Surrogate-model predictions

Formula, Case, Method, Binding energy for Se_C(0) + Ni_i(0) → Se_C–Ni_i(0) [eV]
cubic diamond (C), Se on C's site next to interstitial Ni, ML-estimated HSE06, 1.93